ML estimates for known or invented materials (not simulated directly)

formula & functional & remark & predicted Eg (Tauc) [eV] \\
\hline
glassy Si0.69Ba0.25B0.06OxNy (N/(N+O) = 0.49) & ML-r2SCAN with HSE06's shift & a learned potential made the glass; this method failed a lab check & 4.6 \\
glassy S22Ta10Te68 & ML-r2SCAN with HSE06's shift & a learned potential made the glass; this method failed a lab check & 0.7 \\
glassy Nb0.48Ge0.46Ta0.06O2.27 & ML-r2SCAN with HSE06's shift & a learned potential made the glass; this method failed a lab check & 4.6 \\
amorphous Si63Mo25Mg12 oxide & ML-r2SCAN with HSE06's shift & a learned potential made the glass; this method failed a lab check & 4.3 \\
glassy Ga37Se55Te8 & ML-r2SCAN with HSE06's shift & a learned potential made the glass; this method failed a lab check & 1.6 \\
glassy Te0.53Zr0.47O2 & ML-r2SCAN with HSE06's shift & a learned potential made the glass; this method failed a lab check & 3.9 \\
amorphous Hf68N23Al9 oxide & ML-r2SCAN with HSE06's shift & a learned potential made the glass; this method failed a lab check & 4.3 \\
amorphous Zr47La42Ti11 oxide & ML-r2SCAN with HSE06's shift & a learned potential made the glass; this method failed a lab check & 4.7 \\